Estimated by a model fitted to DFT

{"compound": "β-Ga2O3", "system": "nearest-neighbour configuration of one Ca atom in place of a host Ga atom and Mo on the Ga sublattice", "method": "ML-estimated HSE06", "remark": "shallow levels aren't counted", "transition level above valence band (+1/0) [eV]": 2.44}
{"compound": "Y2O3", "system": "Ti_int in the 0 charge state, bixbyite", "method": "ML-predicted r2SCAN", "migration barrier [eV]": 1.64}